Approximate values from a learned model for real and hypothetical materials (not first-principles results):

Pt(001) coating on calcium hexaboride-structured LaB₆(111)
functional: ML-r2SCAN+rVV10
remark: this method failed a lab check
W_sep: 3.49 J/m²

Ta(110) coating on WSi-terminated W5Si3-structured W₅Si₃(110)
functional: ML-r2SCAN+rVV10
remark: this method failed a lab check
W_sep: 5.03 J/m²

RuAl(110) on N-ended MoN(11−20) (δ-MoN structure)
functional: ML-r2SCAN+rVV10
remark: this method failed a lab check
W_sep: 2.68 J/m²

Tl(0001) coating on B-type pentoxide-structured Nb₂O₅(110)
functional: ML-r2SCAN+rVV10
remark: this method failed a lab check
W_sep: 0.58 J/m²

K(110) on MgTiO3(10−14) (ilmenite structure)
functional: ML-r2SCAN+rVV10
remark: this method failed a lab check
W_sep: 0.62 J/m²

Ni(111) coating on matlockite-structured LaOBr(001)
functional: ML-r2SCAN+rVV10
remark: this method failed a lab check
W_sep: 0.53 J/m²

Au(111) coating on delafossite-structured PdCoO₂(011̄2)
functional: ML-r2SCAN+rVV10
remark: this method failed a lab check
W_sep: 1.44 J/m²

Ni(001) on NaCl(110) (rock salt structure)
functional: ML-r2SCAN+rVV10
remark: this method failed a lab check
W_sep: 0.74 J/m²

Na(110) coating on CuAl2-structured W₂B(101)
functional: ML-r2SCAN+rVV10
remark: this method failed a lab check
W_sep: 1.57 J/m²

Ni(111) coating on Fe2P-structured Pd₂Si(0001)
functional: ML-r2SCAN+rVV10
remark: this method failed a lab check
W_sep: 3.36 J/m²

Hf(0001) on ZrSi(210) (FeB structure)
functional: ML-r2SCAN+rVV10
remark: this method failed a lab check
W_sep: 3.45 J/m²

Na(110) coating on Ti-terminated aluminium diboride-structured TiB₂(0001)
functional: ML-r2SCAN+rVV10
remark: this method failed a lab check
W_sep: 1.44 J/m²

Fe(110) coating on N-terminated ε-Fe2N-structured Ta₂N(1̄21̄1)
functional: ML-r2SCAN+rVV10
remark: this method failed a lab check
W_sep: 3.83 J/m²

In(101) on ZnTiO3(10−14) (ilmenite structure)
functional: ML-r2SCAN+rVV10
remark: this method failed a lab check
W_sep: 0.58 J/m²

Ir(111) coating on anti-rutile-structured Ti₂N(101)
functional: ML-r2SCAN+rVV10
remark: this method failed a lab check
W_sep: 4.34 J/m²

Cd(0001) coating on ZrO₂(210) (polar orthorhombic hafnia type)
functional: ML-r2SCAN+rVV10
remark: this method failed a lab check
W_sep: 0.70 J/m²